Estimated by a model fitted to DFT

Crystal  Theory  Remark  Work of separation [J m⁻²]
Pm-3n Mo3Si(100) on R-3m BaGeF6(01-12)  surrogate r²SCAN+rVV10  this method failed a lab check: work of separation  0.9
Fdd2 Ag2O3(010) on Fm-3m HfO2(110)  surrogate r²SCAN+rVV10  -  2.4